To the reader: each result here is what a machine-learned model estimates the named functional would give, not a calculation or measurement. Some random noise has been added.

Turning to interstitial F where amorphous In0.9P0.1O1.6 meets Si(001) (remark: an idealized interface; a learned potential made the glass), the ML-r2SCAN best-site segregation energy amounts to about -2.5 eV.
Method: ML-r2SCAN; property: interface segregation energy; structure: a single Zr interstitial at the interface of Ge(110) with an overlayer of Zr5Si3 (remark: an idealized interface); value: about -2.9 eV.
Within the ML-HSE06 approximation, the pair binding energy (energy of the isolated neutral defects minus that of the neutral pair) for the nearest-neighbour configuration of C at a site normally held by La and Y occupying one La site in hexagonal La2O3 takes the value -0.52 eV.
System: a single Be atom replacing Ge adjacent to the Nb_i defect in quartz-type GeO2 (remark: all defects neutral); functional: ML-HSE06; pairwise binding energy: 7.7 eV.
With exchange and correlation described by ML-r2SCAN, the interfacial work of separation for Pb(001) deposited over N at a dose of 1.1e15 cm^-2 on molybdenum disilicide-type WSi2(110) (remark: not checked against measurements) is 0.3 J/m².
The ML-HSE06 value of the total binding energy for the Sn3MgV complex in Ge (remark: all defects neutral) is about 2.98 eV.
With the ML-r2SCAN functional, the energy of segregation (dopant at the optimal interface site minus dopant in the semiconductor) for one Ge atom in place of a host Si atom located at the Si(001)/amorphous Zn0.7Zr0.3O1.3 boundary (remark: an idealized interface; a learned potential made the glass) works out to about 0.2 eV.
Within ML-r2SCAN, the segregation energy (minimum dopant energy over interface sites minus its energy within the semiconductor) for the P_Si substitutional defect located at the Si(001)/ErAs (rock salt) boundary (remark: an idealized interface) comes to about -1.2 eV.
For TiN(001) on anti-CdI2-type Ta2C(01-11) with 4.8 atoms/nm² of P trapped beneath the film (remark: this method has passed no lab check, and failed one on pairs that react), the ML-r2SCAN+rVV10 work of separation (relaxed separated slabs minus the joined interface, per unit area, with the impurity on its preferred side) is 1.09 J/m2.
When a film of Rh(001) on delafossite-type PtCoO2(01-12) with B at 10.4 atoms per nm² at the interface (remark: this method has passed no lab check, and failed one on pairs that react) is treated with ML-r2SCAN+rVV10, the relaxed work of adhesion is about 2.87 J/m².
The ML-r2SCAN functional places the minimum segregation energy (interface minus semiconductor interior, at the most favourable site) for an interstitial Na atom at the junction of Hf5Si3 and Si(111) (remark: an idealized interface) at -0.8 eV.
Result for the Ir(001)/rock salt-type TiN(001) boundary decorated with 1.0e15 atoms/cm² of Mn (remark: this method has passed no lab check, and failed one on pairs that react), ML-r2SCAN+rVV10 level, relaxed separation work (lower of the values for leaving the impurity on the film or on the substrate): 4.19 J/m².
With the ML-r2SCAN functional, the interface segregation energy (lowest-energy interface site minus semiconductor bulk site) for an interstitial O atom at the interface of HfAl3 on Ge(110) (remark: an idealized interface) works out to -1.22 eV.
ML-HSE06 | the Mg4V cluster in silicon with the Ni interstitial attached | incremental binding energy (separate cluster and interstitial minus the combined complex, all neutral) | about 2.0 eV
The ML-r2SCAN prediction for the best-site segregation energy (interface minus semiconductor interior) of amorphous HfO1.22N0.52 on SiGe(001) with As on the Si sublattice at the interface (remark: an idealized interface; a learned potential made the glass) is -1.06 eV.
According to ML-HSE06, the neutral-pair binding energy (positive when the pair is more stable than its separate neutral parts) for the nearest-neighbour pair of Sb substituting for O and interstitial Fe in rutile SnO2 equals 0.6 eV.
